Output of a DFT surrogate for possibly hypothetical materials (not first-principles results).

Formula & Space group & Theory & Reflectance (650 nm) [%] \\
\hline
P2Ni8Bi & C2/m, monoclinic & ML-DFT-r2SCAN & 57.8 \\
Sc2PtCu & Fm-3m, cubic & ML-DFT-r2SCAN & 55.2 \\